Estimates for ideal, clean interfaces

compound, functional, remark, result
P63/mmc CuS(0001) on P-6m2 MoP(10-11), surrogate r2SCAN+rVV10, -, ideal work of separation (W_sep) 2.2 J m-2
ScAl3(100) [Pm-3m] covered by ScB2(11-20) [P6/mmm], surrogate r2SCAN+rVV10, -, ideal work of separation (W_sep) 3 J m-2
OsAs2(010) [Pnnm] covered by WC(11-20) [P-6m2], surrogate r2SCAN+rVV10, this method failed a lab check: work of separation, ideal work of separation (W_sep) 3 J m-2
Pnma SrZrO3(001) on P-3m1 Pr2O2Se(01-11), surrogate r2SCAN+rVV10, -, ideal work of separation (W_sep) 1.1 J m-2
Ima2 Ca2Ga2O5(110) on Fm-3m KF(100), surrogate r2SCAN+rVV10, -, ideal work of separation (W_sep) 0.5 J m-2
Cmcm CrB(111) on P41212 SiO2(100), surrogate r2SCAN+rVV10, this method failed a lab check: work of separation, ideal work of separation (W_sep) 2.1 J m-2
Ti(0001) [P63/mmc] covered by Sb(0001) [R-3m], surrogate r2SCAN+rVV10, -, ideal work of separation (W_sep) 1.9 J m-2
Al(111) [Fm-3m] covered by Ti3Al(10-10) [P63/mmc], surrogate r2SCAN+rVV10, -, ideal work of separation (W_sep) 3.3 J m-2
Immm V3B4(001) on F-43m Li2AgSb(100), surrogate r2SCAN+rVV10, this method failed a lab check: work of separation, ideal work of separation (W_sep) 2.4 J m-2
YH2(111) [Fm-3m] covered by YPt2(111) [Fd-3m], surrogate r2SCAN+rVV10, -, ideal work of separation (W_sep) 2.5 J m-2
BaF2(111) [Fm-3m] covered by SiO2(110) [I-42d], surrogate r2SCAN+rVV10, -, ideal work of separation (W_sep) 1.5 J m-2
BaTe2(112) [I4/mcm] covered by NiAl(110) [Pm-3m], surrogate r2SCAN+rVV10, this method failed a lab check: work of separation, ideal work of separation (W_sep) 1 J m-2
Fm-3m HgPo(110) on F-43m InAs(100), surrogate r2SCAN+rVV10, this method failed a lab check: work of separation, ideal work of separation (W_sep) 1.4 J m-2
Fm-3m HfB12(100) on Pm-3m HoMg(100), surrogate r2SCAN+rVV10, -, ideal work of separation (W_sep) 4.3 J m-2
Sb2Te2Se(0001) [R-3m] covered by CsF(100) [Fm-3m], surrogate r2SCAN+rVV10, -, ideal work of separation (W_sep) 0.2 J m-2
YbIn(110) [Pm-3m] covered by TiB(101) [Pnma], surrogate r2SCAN+rVV10, -, ideal work of separation (W_sep) 2.7 J m-2
Fe(110) on KCl(001) (rock salt structure), surrogate r2SCAN+rVV10, this method failed a lab check: a work of adhesion's change between two substrates, separation work 0.4 J m-2
MgPdF6(01-12) [R-3] covered by Ag4SiO4(110) [P42/n], surrogate r2SCAN+rVV10, -, ideal work of separation (W_sep) 1 J m-2
P6/mmm MgB2(10-11) on P63/mmc Ho(10-10), surrogate r2SCAN+rVV10, -, ideal work of separation (W_sep) 2.8 J m-2
PdCu3(100) [Pm-3m] covered by ZrS(001) [P4/nmm], surrogate r2SCAN+rVV10, -, ideal work of separation (W_sep) 1.8 J m-2
Fm-3m Au(110) on R-3c AlF3(10-14), surrogate r2SCAN+rVV10, this method failed a lab check: work of separation, ideal work of separation (W_sep) 0.4 J m-2
PrMg2(111) [Fd-3m] covered by Ca(110) [Fm-3m], surrogate r2SCAN+rVV10, -, ideal work of separation (W_sep) 1.3 J m-2
Hf(0001) [P63/mmc] covered by Yb(111) [Fm-3m], surrogate r2SCAN+rVV10, -, ideal work of separation (W_sep) 2.4 J m-2
InSe(0001) [R3m] covered by DyH2(111) [Fm-3m], surrogate r2SCAN+rVV10, this method failed a lab check: work of separation, ideal work of separation (W_sep) 0.8 J m-2
CaF2(110) [Fm-3m] covered by Cu2GeS3(010) [Cc], surrogate r2SCAN+rVV10, -, ideal work of separation (W_sep) 0.8 J m-2
Pd(001) deposited on CaSnO3(001) (orthorhombic perovskite type), surrogate r2SCAN+rVV10, this method failed a lab check: a work of adhesion's change between two substrates, separation work 1.6 J m-2
YGa2(11-20) [P6/mmm] covered by Ag(100) [Fm-3m], surrogate r2SCAN+rVV10, -, ideal work of separation (W_sep) 2.1 J m-2
Ba2In2O5(100) [Ima2] covered by YSb(100) [Fm-3m], surrogate r2SCAN+rVV10, this method failed a lab check: work of separation, ideal work of separation (W_sep) 1.4 J m-2
YFeO3(100) [Pnma] covered by ScNbO4(110) [P2/c], surrogate r2SCAN+rVV10, -, ideal work of separation (W_sep) 2.2 J m-2
RbAgO(110) [I4/mmm] covered by Sb2Te(0001) [P-3m1], surrogate r2SCAN+rVV10, this method failed a lab check: work of separation, ideal work of separation (W_sep) 0.3 J m-2
Pm-3m LaSn3(100) on Pbam Pb3O4(100), surrogate r2SCAN+rVV10, this method failed a lab check: work of separation, ideal work of separation (W_sep) 2.5 J m-2
BaSiO3(001) [P212121] covered by LaBi(100) [Fm-3m], surrogate r2SCAN+rVV10, this method failed a lab check: work of separation, ideal work of separation (W_sep) 0.9 J m-2